{"formula": "monolayer PbI2 on TaSe2", "xc": "ML-r²SCAN+rVV10 with HSE06 band edges", "remark": "this method failed a lab check", "n-type Schottky barrier [eV]": 1.36}
{"formula": "arsenic(011̄2)/1L-BiOBr junction", "xc": "ML-r²SCAN+rVV10 with HSE06 band edges", "remark": "this method failed a lab check", "n-type Schottky barrier [eV]": -0.21}
{"formula": "platinum ditelluride/1L-PdSe₂ junction", "xc": "ML-r²SCAN+rVV10 with HSE06 band edges", "remark": "this method failed a lab check", "n-type Schottky barrier [eV]": 0.77}
{"formula": "ruthenium(101̄1)/1L-WSSe (S side down) junction", "xc": "ML-r²SCAN+rVV10 with HSE06 band edges", "remark": "this method failed a lab check", "n-type Schottky barrier [eV]": 0.74}